Machine-learning estimates, not calculations

| Crystal | Theory | Remark | Work of separation [J/m^2] |
|---|---|---|---|
| Pm-3m BaNbO3(100) on Fd-3m Ge(100) | surrogate r2SCAN+rVV10 | this method failed a lab check: work of separation | 1.98 |
| WSe$_2$ (0001) [P6$_3$/mmc]/CaMg$_2$As$_2$ (0001) [P$\bar{3}$m1] junction | surrogate r2SCAN+rVV10 | - | 0.39 |
| Zr (0001)–Al-terminated V$_2$AlC (0001) interface | surrogate r2SCAN+rVV10 | this method has passed no lab check, and failed one on pairs that react | 3.47 |
| Cmcm CsCuO(110) on Fm-3m Tl2PtCl6(111) | surrogate r2SCAN+rVV10 | - | 0.46 |
| NdBO$_3$ (011) [Pnma]/Al$_4$C$_3$ (0001) [R$\bar{3}$m] junction | surrogate r2SCAN+rVV10 | - | 1.17 |
| Pd$_3$Sn (111) [Pm$\bar{3}$m]/Pa (110) [I4/mmm] junction | surrogate r2SCAN+rVV10 | - | 3.65 |
| GeO$_2$ (10$\bar{1}$0) [P3$_1$21]/BiTaO$_4$ (010) [Pnna] junction | surrogate r2SCAN+rVV10 | - | 1.19 |
| YAlO$_3$ (001) [Pnma]/InP (110) [F$\bar{4}$3m] junction | surrogate r2SCAN+rVV10 | - | 0.87 |